Surrogate-model predictions:

| Crystal | Symmetry | Method | Electron DOS effective mass [mₑ] |
|---|---|---|---|
| CuPd3O6 | C2/m, #12 | ML-r2SCAN+U | 2.8 |
| Cs4Te3Se2S | P1, #1 | ML-r2SCAN+rVV10 | 1.20 |